Neural-network predictions:

When 1L SnSe contacted by Ag(111) is calculated with ML-r²SCAN+rVV10, the work per unit area to rigidly separate the interface is 0.88 J/m².
We ran ML-r²SCAN+rVV10 on monolayer MoSSe (Se side down) on TiS2 and found that its work per unit area to rigidly separate the interface is 0.30 J/m².
When 1L HfSe$_{2}$ contacted by Ti(0001) is calculated with ML-r²SCAN+rVV10, the work per unit area to rigidly separate the interface is 2.32 J/m².
We ran ML-r²SCAN+rVV10 on monolayer MoSe2 on Ni(100) and found that its work per unit area to rigidly separate the interface is 1.44 J/m².
We ran ML-r²SCAN+rVV10 on 1L MoS$_{2}$ contacted by Cd(0001) and found that its work per unit area to rigidly separate the interface is 0.49 J/m².
When 1L GeSe contacted by HfTe$_{2}$ is calculated with ML-r²SCAN+rVV10, the work per unit area to rigidly separate the interface is 0.31 J/m².
When 1L MoSe$_{2}$ contacted by IrTe$_{2}$ is calculated with ML-r²SCAN+rVV10, the work per unit area to rigidly separate the interface is 0.32 J/m².
When 1L InSe contacted by TaN(100) is calculated with ML-r²SCAN+rVV10, the work per unit area to rigidly separate the interface is 2.59 J/m².
We ran ML-r²SCAN+rVV10 on 1L BiOCl contacted by Zn(10-10) and found that its work per unit area to rigidly separate the interface is 0.27 J/m².
When monolayer PtTe2 on PdBi2 is calculated with ML-r²SCAN+rVV10, the work per unit area to rigidly separate the interface is 0.46 J/m².
We ran ML-r²SCAN+rVV10 on monolayer MoSSe (Se side down) on Cu3Au(111) and found that its work per unit area to rigidly separate the interface is 0.75 J/m².
When 1L GaTe contacted by graphite is calculated with ML-r²SCAN+rVV10, the work per unit area to rigidly separate the interface is 0.26 J/m².
We ran ML-r²SCAN+rVV10 on 1L α-In$_{2}$Se$_{3}$ (octahedral In down) contacted by NbN(100) and found that its work per unit area to rigidly separate the interface is 1.88 J/m².
We ran ML-r²SCAN+rVV10 on monolayer SnS2 on TaSe2 and found that its work per unit area to rigidly separate the interface is 0.24 J/m².
When 1L Sb$_{2}$Te$_{3}$ contacted by HfN(100) is calculated with ML-r²SCAN+rVV10, the work per unit area to rigidly separate the interface is 1.57 J/m².
When 1L h-BN contacted by As(01-12) is calculated with ML-r²SCAN+rVV10, the work per unit area to rigidly separate the interface is 0.29 J/m².
We ran ML-r²SCAN+rVV10 on 1L SnO contacted by VN(100) and found that its work per unit area to rigidly separate the interface is 0.56 J/m².
When 1L SnSe$_{2}$ contacted by Mg(0001) is calculated with ML-r²SCAN+rVV10, the work per unit area to rigidly separate the interface is 6.53 J/m².
When 1L WSi$_{2}$N$_{4}$ contacted by Co(10-10) is calculated with ML-r²SCAN+rVV10, the work per unit area to rigidly separate the interface is 0.54 J/m².
We ran ML-r²SCAN+rVV10 on 1L PtSe$_{2}$ contacted by VTe$_{2}$ and found that its work per unit area to rigidly separate the interface is 0.29 J/m².
When 1L GaSe contacted by TaS$_{2}$ is calculated with ML-r²SCAN+rVV10, the work per unit area to rigidly separate the interface is 0.26 J/m².
We ran ML-r²SCAN+rVV10 on monolayer WSi2N4 on ZrSiTe and found that its work per unit area to rigidly separate the interface is 0.29 J/m².
When monolayer PtS2 on Sn(100) is calculated with ML-r²SCAN+rVV10, the work per unit area to rigidly separate the interface is 0.49 J/m².
We ran ML-r²SCAN+rVV10 on monolayer Bi2Se3 on CoSi2(110) and found that its work per unit area to rigidly separate the interface is 1.50 J/m².
When 1L PbI$_{2}$ contacted by AuAl$_{2}$(111) is calculated with ML-r²SCAN+rVV10, the work per unit area to rigidly separate the interface is 0.26 J/m².
When monolayer GeS on HfTe2 is calculated with ML-r²SCAN+rVV10, the work per unit area to rigidly separate the interface is 0.27 J/m².
We ran ML-r²SCAN+rVV10 on 1L ZrS$_{2}$ contacted by Mo(110) and found that its work per unit area to rigidly separate the interface is 2.50 J/m².
When 1L α-In$_{2}$Se$_{3}$ (tetrahedral In down) contacted by Sc(0001) is calculated with ML-r²SCAN+rVV10, the work per unit area to rigidly separate the interface is 6.23 J/m².
We ran ML-r²SCAN+rVV10 on 1L WSSe (S side down) contacted by TaC(100) and found that its work per unit area to rigidly separate the interface is 0.67 J/m².
When 1L antimonene contacted by NiSi$_{2}$(111) is calculated with ML-r²SCAN+rVV10, the work per unit area to rigidly separate the interface is 0.79 J/m².
When 1L GaTe contacted by TiN(110) is calculated with ML-r²SCAN+rVV10, the work per unit area to rigidly separate the interface is 1.06 J/m².
We ran ML-r²SCAN+rVV10 on 1L Bi$_{2}$Se$_{3}$ contacted by MoSi$_{2}$(110) and found that its work per unit area to rigidly separate the interface is 1.21 J/m².